A fitted model's guesses for possibly hypothetical materials (not calculations):

When NaYP4O12 (space group P21/c, #14) is calculated with ML-r2SCAN, the electron band mass is 0.55 m_e.